Surrogate-model predictions

## I4/mmm VNi₃(101) on Immm Sr₂PdO₃(001)
ML-predicted r²SCAN+rVV10 results
remark: this method failed a lab check: work of separation
W_sep: 2.83 J m⁻²

## R-3m As(0001) on Cmcm Ta₃N₅(001)
ML-predicted r²SCAN+rVV10 results
remark: this method failed a lab check: work of separation
W_sep: 0.7 J m⁻²

## Im-3m Fe(110) on P6₂22 NbSi₂(0001)
ML-predicted r²SCAN+rVV10 results
W_sep: 4.94 J m⁻²

## Pm-3m NbRh₃(110) on Pnma Ru₂Si(010)
ML-predicted r²SCAN+rVV10 results
W_sep: 4.55 J m⁻²

## Pm-3m BaSnO₃(100) on Fm-3m Xe(100)
ML-predicted r²SCAN+rVV10 results
W_sep: 0.25 J m⁻²

## Cmcm Hf3AlN(001) on Fm-3m ErSb(100)
ML-predicted r²SCAN+rVV10 results
W_sep: 1.99 J m⁻²

## R-3 Pd₂₀Te₇(01-12) on I-42d CuInSe₂(110)
ML-predicted r²SCAN+rVV10 results
remark: this method failed a lab check: work of separation
W_sep: 1.02 J m⁻²

## Pm-3m ThRh₃(111) on Fm-3m MgO(100)
ML-predicted r²SCAN+rVV10 results
remark: this method failed a lab check: work of separation
W_sep: 1.07 J m⁻²

## Cmcm Pd₃Te₂(010) on F-43m ZnSe(100)
ML-predicted r²SCAN+rVV10 results
remark: this method failed a lab check: work of separation
W_sep: 0.86 J m⁻²

## RhSi(001) (FeSi structure)–Ag(001) interface
ML-predicted r²SCAN+rVV10 results
remark: this method has passed no lab check, and failed one on pairs that react
W_sep: 2.12 J m⁻²

## P42/nmc ZrO2(001) on Pna21 CdP2(010)
ML-predicted r²SCAN+rVV10 results
W_sep: 0.57 J m⁻²

## Pbca HfO₂(010) on R-3m Sb₂Te₂Se(0001)
ML-predicted r²SCAN+rVV10 results
W_sep: 0.39 J m⁻²

## P6₂22 NbGe₂(10-11) on P-3m1 MgI₂(0001)
ML-predicted r²SCAN+rVV10 results
remark: this method failed a lab check: work of separation
W_sep: 0.27 J m⁻²

## Pm-3m HoRh(110) on I4/mmm Bi₂O₂Se(103)
ML-predicted r²SCAN+rVV10 results
remark: this method failed a lab check: work of separation
W_sep: 2.36 J m⁻²

## P-3m1 Ta₂C(0001) on P4/nmm InBi(102)
ML-predicted r²SCAN+rVV10 results
W_sep: 2.38 J m⁻²

## Fm-3m Ag(111) on P-31m PbSb₂O₆(11-20)
ML-predicted r²SCAN+rVV10 results
remark: this method failed a lab check: work of separation
W_sep: 1.11 J m⁻²

## P2/c ScNbO₄(110) on Fm-3m BaF₂(110)
ML-predicted r²SCAN+rVV10 results
W_sep: 0.82 J m⁻²

## Fm-3m K₂S(110) on P-43m Cu₃NbS₄(110)
ML-predicted r²SCAN+rVV10 results
W_sep: 1.23 J m⁻²

## P6₃/mmc WSe₂(0001) on R-3 BaSnF₆(11-20)
ML-predicted r²SCAN+rVV10 results
W_sep: 0.26 J m⁻²

## P6₃/mmc Zr(0001) on P6/mmm SrPd₅(10-10)
ML-predicted r²SCAN+rVV10 results
W_sep: 4.83 J m⁻²

## Fm-3m Au(110) on P6₃/mmc AgCoO₂(0001)
ML-predicted r²SCAN+rVV10 results
remark: this method failed a lab check: work of separation
W_sep: 2.61 J m⁻²

## R-3m YOF(0001) on P-3m1 CaCd₂P₂(10-11)
ML-predicted r²SCAN+rVV10 results
W_sep: 0.42 J m⁻²

## Fm-3m NbC(100) on R32 Ni₃S₂(01-12)
ML-predicted r²SCAN+rVV10 results
W_sep: 2.45 J m⁻²

## HfSi₂(101) (C49 structure)–Mg(0001) interface
ML-predicted r²SCAN+rVV10 results
remark: this method has passed no lab check, and failed one on pairs that react
W_sep: 1.79 J m⁻²